# Surrogate-model predictions for known or invented materials (not simulated directly)

ML-r²SCAN+rVV10 shifted to the HSE06 gap run on triclinic C₈F₈Cl₂N₄Pd (P1̄) finished: V_d = 20
ML-r²SCAN+rVV10 and r²SCAN run on K3Ba4BiTe3S2F4 (P4/nmm) finished: highest polar LO phonon frequency = 337 cm⁻¹
ML-r²SCAN shifted to the HSE06 gap run on monoclinic Na₅In₂Ag₇As₄O₂₀ (C2/m) finished: refractive index along the c axis at 589 nm = 2.0
ML-r²SCAN+rVV10 run on I4̄2d CuAlTe₂ (001) on top of R3̄m NaLuS₂ (101̄4) finished: shortest interatomic distance across the interface = 3.0 Å
ML-DFT (r2SCAN) run on tetragonal DyGa₂O₄Cl (P4/mmm) finished: mass-specific isochoric heat capacity at 298 K = 0.39 J/g·K
ML-DFT (r2SCAN) run on orthorhombic Ca₉La₁₁Cu₁₂Ir₁₂ (Amm2) finished: fraction of incident sunlight absorbed by an opaque specimen = 43 %
ML-r²SCAN with HSE06 band edges run on PtSnSe (Pca21), I on Se's site (remark: further charges may be stable) finished: (+1/0) defect level below the bottom of the conduction band = 0.0 eV
ML-DFT (r2SCAN) run on orthorhombic MgTaFeCu₃Si (Amm2) finished: energy of the lowest-lying plasmon = 18 eV
ML-r²SCAN+rVV10 shifted to the HSE06 gap run on Ta3Tl2CBr8O6 (Pmm2) finished: Δn at 589 nm = 0.13
ML-DFT (r2SCAN) run on monoclinic Cr₅GeS₈ (Cm) finished: spin polarisation P(E_F) = 96 %
ML-DFT (r2SCAN) run on orthorhombic TaVPt (Imma) finished: electronic density of states at the Fermi level N(E_F) = 0.9 per eV per atom
ML-DFT (r2SCAN) run on B5Ag4Ga (P4/mmm) finished: (ρλ)_max (worst transport axis) = 41 ×10⁻¹⁶ Ω m²
ML-r²SCAN+rVV10 run on Pna2₁ ZnSiN₂ (100) on top of Pnma Ca₂Sn (101) finished: interface dipole = 1.3 eV
ML-r²SCAN+rVV10 shifted to the HSE06 gap run on C13H20Ta2O5 (C2/c) finished: long-wavelength Δn = 0.11
ML-DFT (r2SCAN) run on monoclinic Sc₃Os₂Ga₃ (P2₁/m) finished: fraction of incident sunlight absorbed by an opaque specimen = 43 %
ML-r²SCAN+rVV10 run on Sr3Al2Ga4Te6S6 (C2/c) finished: vib. free energy (1000 K) = -423 meV/atom
ML-DFT (r2SCAN) run on rhombohedral BiMgGe(AsO₄)₃ (R3c) finished: stiffness matrix element C44 = 49 GPa
ML-hybrid DFT (HSE06) run on orthorhombic Na₂SiAs₂ (Ibam) finished: α_e = 19 Å³ per formula unit
ML-r²SCAN+rVV10 run on orthorhombic Sr₆La₂Bi₂P₆Pd₃Au₇ (Pmmm) finished: interband ε_2 at 1 eV = 11
ML-DFT (r2SCAN) run on Sr9Ca3Eu4Te16 (P-6m2) finished: elastic modulus (E) = 57 GPa
ML-hybrid DFT (HSE06) run on NpTaO4 (I41/amd) finished: optical birefringence = 0.07
ML-DFT (r2SCAN) run on orthorhombic Y₆Ir₂In (Immm) finished: reflectance at a wavelength of 633 nm = 53 %
ML-hybrid DFT (HSE06) run on CdFe2F8 (C2/m) finished: predicted SOC-corrected minimum direct gap = 5.0 eV
ML-r²SCAN + SOC run on triclinic Ca₂InBiO₄F₂ (P1) finished: SOC-induced valence-band spin splitting = 1.5 meV
ML-DFT (r2SCAN) run on tetragonal TbCoAl₅ (P4/mmm) finished: interband ε_2 at 2 eV = 20
ML-r²SCAN+U and HSE06 run on tetragonal MnCo₃Ni₄O₇ (I4₁/a) finished: ε_ionic = 6
ML-r²SCAN+rVV10 with HSE06 band edges run on P4₂/mnm MoO₂ (101) on top of Pnma SrSnO₃ (010) (remark: this method failed a lab check) finished: barrier height Φ_Bp = 3.4 eV
ML-DFT (r2SCAN) run on tetragonal CrNi₆Sb (P4/mmm) finished: binding energy per atom relative to free atoms (SOC included) = 4.2 eV atom⁻¹
ML-r²SCAN+U run on tetragonal CsZnF₃ (P4₂/mmc) finished: vib. free energy (600 K) = -138 meV/atom
ML-DFT (r2SCAN) run on tetragonal Ti₂GeGa (P4/mmm) finished: atomic volume = 16 Å^3/atom
ML-r²SCAN with HSE06 band edges run on Ba3GeO5 (P4/ncc), Eu on Ba's site, in the growth that favours it most (remark: further charges may be stable) finished: E_f(q = +1, E_F = E_VBM) = -1.8 eV
ML-DFT (r2SCAN) run on Na2CuNi3Se6 (P2/m) finished: unscreened free-electron (Drude) plasma energy = 1.9 eV